ML estimates for known or invented materials (not first-principles results)

When Ca in Ir at 800 K is calculated with ML-r2SCAN meta-GGA, the grain boundary segregation free energy is -1.5 eV.
We ran ML-r2SCAN meta-GGA on C in Pt at 800 K and found that its grain boundary segregation free energy is -0.3 eV.